{"compound": "platinum(110)/barium trisulfide (001) stack", "method": "ML-r2SCAN+rVV10 with HSE06 band edges", "remark": "this method failed a lab check", "hole barrier height [eV]": 1.3}
{"compound": "gold(111)/SiGe(110) stack", "method": "ML-r2SCAN+rVV10 with HSE06 band edges", "remark": "this method failed a lab check", "hole barrier height [eV]": 0.2}
{"compound": "scandium trialuminide (100)/magnesium silicon nitride (100) stack", "method": "ML-r2SCAN+rVV10 with HSE06 band edges", "remark": "this method failed a lab check", "hole barrier height [eV]": 3.0}
{"compound": "PtSn(10-10)/tin(IV) fluoride (001) stack", "method": "ML-r2SCAN+rVV10 with HSE06 band edges", "remark": "this method failed a lab check", "hole barrier height [eV]": 5.6}
{"compound": "indium monotelluride (110)/tetraindium triselenide (010) stack", "method": "ML-r2SCAN+rVV10 with HSE06 band edges", "remark": "this method failed a lab check", "hole barrier height [eV]": 0.3}
{"compound": "body-centered cubic tungsten(100)/CaZnF₄(001) stack", "method": "ML-r2SCAN+rVV10 with HSE06 band edges", "remark": "this method failed a lab check", "hole barrier height [eV]": 6.2}
{"compound": "P21/m MoTe2(001) on Ia-3d Gd3Al5O12(110)", "method": "ML-r2SCAN+rVV10 with HSE06 band edges", "remark": "this method failed a lab check; 4f levels left out", "hole barrier height [eV]": 2.2}
{"compound": "gallium(100)/orthorhombic perovskite barium titanate (100) stack", "method": "ML-r2SCAN+rVV10 with HSE06 band edges", "remark": "this method failed a lab check", "hole barrier height [eV]": 3.3}
{"compound": "Pm-3m SmRh(110) on Ia-3 Sc2O3(110)", "method": "ML-r2SCAN+rVV10 with HSE06 band edges", "remark": "this method failed a lab check; 4f levels left out", "hole barrier height [eV]": 4.4}
{"compound": "I4/mmm Pt2Si(112) on Ia-3 Mg3P2(110)", "method": "ML-r2SCAN+rVV10 with HSE06 band edges", "remark": "this method failed a lab check", "hole barrier height [eV]": 1.6}
{"compound": "gold(110)/germanium difluoride (101) stack", "method": "ML-r2SCAN+rVV10 with HSE06 band edges", "remark": "this method failed a lab check", "hole barrier height [eV]": 2.7}
{"compound": "tin(100)/beryllium aluminate (100) stack", "method": "ML-r2SCAN+rVV10 with HSE06 band edges", "remark": "this method failed a lab check", "hole barrier height [eV]": 3.6}
{"compound": "HfMo₂(100)/barium telluride (100) stack", "method": "ML-r2SCAN+rVV10 with HSE06 band edges", "remark": "this method failed a lab check", "hole barrier height [eV]": 1.8}
{"compound": "hafnium ditelluride (0001)/lead sulfide (100) stack, lattice match 2", "method": "ML-r2SCAN+rVV10 with HSE06 band edges", "remark": "this method failed a lab check", "hole barrier height [eV]": -0.1}
{"compound": "P63/mmc Hf(10-10) on P63/mmc BaNiO3(10-10)", "method": "ML-r2SCAN+rVV10 with HSE06 band edges", "remark": "this method failed a lab check", "hole barrier height [eV]": 2.7}
{"compound": "YGa₂(11-20)/SrCaSi(001) stack, lattice match 3", "method": "ML-r2SCAN+rVV10 with HSE06 band edges", "remark": "this method failed a lab check", "hole barrier height [eV]": 0.4}
{"compound": "tungsten disilicide (101)/Si₂CN₄(100) stack", "method": "ML-r2SCAN+rVV10 with HSE06 band edges", "remark": "this method failed a lab check", "hole barrier height [eV]": 2.7}
{"compound": "aluminum(111)/lanthanum ferrite (110) stack", "method": "ML-r2SCAN+rVV10 with HSE06 band edges", "remark": "this method failed a lab check", "hole barrier height [eV]": 2.5}
{"compound": "platinum silicide (011)/VFeSb(100) stack", "method": "ML-r2SCAN+rVV10 with HSE06 band edges", "remark": "this method failed a lab check", "hole barrier height [eV]": 0.7}
{"compound": "YbHg(100)/lanthanum oxyselenide (01-11) stack", "method": "ML-r2SCAN+rVV10 with HSE06 band edges", "remark": "this method failed a lab check", "hole barrier height [eV]": 2.7}
{"compound": "tetragonal molybdenum dioxide (100)/silica(001) [P4₁2₁2] stack", "method": "ML-r2SCAN+rVV10 with HSE06 band edges", "remark": "this method failed a lab check", "hole barrier height [eV]": 3.8}
{"compound": "cobalt disilicide (111)/Ba₃Nb₂O₈(0001) stack", "method": "ML-r2SCAN+rVV10 with HSE06 band edges", "remark": "this method failed a lab check", "hole barrier height [eV]": 2.0}
{"compound": "Ta₂Se(001)/gallium arsenide (110) stack", "method": "ML-r2SCAN+rVV10 with HSE06 band edges", "remark": "this method failed a lab check", "hole barrier height [eV]": 1.0}
{"compound": "Pnma Ni2Si(100) on R-3m BaNiF6(11-20)", "method": "ML-r2SCAN+rVV10 with HSE06 band edges", "remark": "this method failed a lab check", "hole barrier height [eV]": 3.5}
{"compound": "Fm-3m TbTe(100) on P-42m AgIn5Se8(001)", "method": "ML-r2SCAN+rVV10 with HSE06 band edges", "remark": "this method failed a lab check; 4f levels left out", "hole barrier height [eV]": 1.2}
{"compound": "Pm-3m MgAu(111) on P-6m2 InSe(0001)", "method": "ML-r2SCAN+rVV10 with HSE06 band edges", "remark": "this method failed a lab check", "hole barrier height [eV]": 1.3}
{"compound": "Pm-3n Nb3Sn(110) on P2/c InNbO4(010)", "method": "ML-r2SCAN+rVV10 with HSE06 band edges", "remark": "this method failed a lab check", "hole barrier height [eV]": 4.1}
{"compound": "magnesium(10-11)/PZT 50/50 (110) [perovskite (100)] stack", "method": "ML-r2SCAN+rVV10 with HSE06 band edges", "remark": "this method failed a lab check", "hole barrier height [eV]": 3.2}
{"compound": "P63/mmc Ho(10-10) on P42/mnm Bi2MgO6(100)", "method": "ML-r2SCAN+rVV10 with HSE06 band edges", "remark": "this method failed a lab check; 4f levels left out", "hole barrier height [eV]": 2.2}
{"compound": "P63/mmc Nb2GaC(10-10) on P21 HfZrO4(001) [ferroelectric hafnia (100)]", "method": "ML-r2SCAN+rVV10 with HSE06 band edges", "remark": "this method failed a lab check", "hole barrier height [eV]": 4.4}
{"compound": "Pd₁₃Te₃(110)/silica(100) [P4₁2₁2] stack", "method": "ML-r2SCAN+rVV10 with HSE06 band edges", "remark": "this method failed a lab check", "hole barrier height [eV]": 3.6}
{"compound": "Pd₅B₂(100)/lithium hexafluorozirconate (10-10) stack", "method": "ML-r2SCAN+rVV10 with HSE06 band edges", "remark": "this method failed a lab check", "hole barrier height [eV]": 6.7}